Q: What does ML-r²SCAN with HSE06's shift give for Al13In9.3Sn8.1Si6.7O63 glass (remark: a learned potential made the glass; this method failed a lab check)?
A: The estimated E_Tauc is 3.40 eV.

Task: estimate the ML-r²SCAN with HSE06's shift result for amorphous Hf87La13 oxynitride with 11% N (remark: a learned potential made the glass; this method failed a lab check).
Answer: estimated E_Tauc 4.29 eV

Q: What does ML-r²SCAN with HSE06's shift give for germanium-selenium-sulfur glass (25 at.% Ge, 57 at.% Se and 18 at.% S) (remark: a learned potential made the glass; this method failed a lab check)?
A: The estimated E_Tauc is 1.87 eV.

Task: estimate the ML-r²SCAN with HSE06's shift result for Al33.9Hf3.5Zr1.6O61 glass (remark: a learned potential made the glass; this method failed a lab check).
Answer: estimated E_Tauc 5.82 eV

Task: estimate the ML-r²SCAN with HSE06's shift result for amorphous Te43Al30Sr21Ca6 oxynitride with 18% N (remark: a learned potential made the glass; this method failed a lab check).
Answer: estimated E_Tauc 3.52 eV

Q: What does ML-r²SCAN with HSE06's shift give for Y21.2Si13.8B2.2O62.8 glass (remark: a learned potential made the glass; this method failed a lab check)?
A: The estimated E_Tauc is 6.11 eV.

Task: estimate the ML-r²SCAN with HSE06's shift result for germanium-arsenic-tellurium glass (24 at.% Ge, 19 at.% As and 57 at.% Te) (remark: a learned potential made the glass; this method failed a lab check).
Answer: estimated E_Tauc 0.63 eV

Task: estimate the ML-r²SCAN with HSE06's shift result for amorphous Al78Cu22 oxide (remark: a learned potential made the glass; this method failed a lab check).
Answer: estimated E_Tauc 4.19 eV

Q: What does ML-r²SCAN with HSE06's shift give for Al31.7Zr3.1Y3.1Ti1.2O60.9 glass (remark: a learned potential made the glass; this method failed a lab check)?
A: The estimated E_Tauc is 4.69 eV.

Task: estimate the ML-r²SCAN with HSE06's shift result for amorphous Sc35La26Si21Y18 oxide (remark: a learned potential made the glass; this method failed a lab check).
Answer: estimated E_Tauc 5.66 eV

Q: What does ML-r²SCAN with HSE06's shift give for amorphous Mo69Y31 oxynitride with 8% N (remark: a learned potential made the glass; this method failed a lab check)?
A: The estimated E_Tauc is 3.83 eV.

Q: What does ML-r²SCAN with HSE06's shift give for Si22.6B11.3Li2.6O63.5 glass (remark: a learned potential made the glass; this method failed a lab check)?
A: The estimated E_Tauc is 7.94 eV.

Task: estimate the ML-r²SCAN with HSE06's shift result for Y16.9Si16.9Zn7.4O42.9N15.9 glass (remark: a learned potential made the glass; this method failed a lab check).
Answer: estimated E_Tauc 4.30 eV

Task: estimate the ML-r²SCAN with HSE06's shift result for amorphous Sn68In18Si14 oxide (remark: a learned potential made the glass; this method failed a lab check).
Answer: estimated E_Tauc 2.49 eV

Task: estimate the ML-r²SCAN with HSE06's shift result for Al23.6Si12.9Na1.5O62 glass (remark: a learned potential made the glass; this method failed a lab check).
Answer: estimated E_Tauc 6.02 eV

Q: What does ML-r²SCAN with HSE06's shift give for Si32.1La8O27.6N32.4 glass (remark: a learned potential made the glass; this method failed a lab check)?
A: The estimated E_Tauc is 4.65 eV.